Machine-learning estimates for possibly hypothetical materials:

1. PdP (P63/mmc), Pd–P exchange defect, charge: 0: ML-r²SCAN energy to exchange two nearby atoms 2.1 eV